Estimates, from a fitted model

For each compound: ML-estimated atomic volume [Å³]; ML-estimated formation enthalpy [eV per atom]; ML-estimated bulk modulus [gigapascals]
Na2Zr2NiH12O6F12 | 10.24 -2.2 30
Na2LiGaSi6O15 | 12.54 -2.9 62
KSn2P3 | 27.0 -0.31 35
ordered K1.5Na0.5O | 19.40 -1.3 35
Ag3Ge2Au3I4Cl12 | 28.2 -0.58 17
NbOF5 | 14.92 -2.6 13
TiAs2S6 | 22.5 -0.57 19
K3Ca3AlAs4 (P63mc) | 28.8 -1.0 33
Cs3Ga3P4Se16 | 30.1 -0.68 18
Ta1.98Nb0.02NiS5 (Cmcm) | 19.65 -1.0 57
V2Fe2BaO8F2 | 13.56 -2.5 70
Li3BeAlSi2O8 | 10.28 -3.0 110
Dy2Te0.9S2.1 | 27.3 -2.1 58
Cs9Nb12Sn10P12Au3 | 25.6 -0.57 52
NdInTe2 | 32.2 -1.1 36
ZnH4Cl2O2 | 13.41 -1.2 19
DyCd | 25.6 -0.40 61
LiH5CNPdF4 | 9.64 -1.3 24
KGa3H6S2O14 | 9.85 -1.7 52
Gd3Bi5O12 | 16.21 -2.2 75
YO3Rh | 11.33 -2.5 200
DyCuGe | 18.80 -0.69 90
BaZn(SiO3)2 | 13.37 -3.0 75
SrIr5 (P6/mmm) | 17.62 -0.08 210
H10C4SI2 | 13.51 -0.08 9
RbLaV4O12 | 15.03 -2.6 56
Cs2SnI5.59Br0.41 | 44.0 -1.1 11
Na5Eu4Si4O16F | 12.89 -3.1 100
Rb3P2H10CCl2O11 | 13.26 -1.6 21
Ag2Ga2SiS6 | 21.0 -0.72 48
SrPd2B2 | 15.46 -0.46 110
TlBCF6 | 15.46 -2.2 10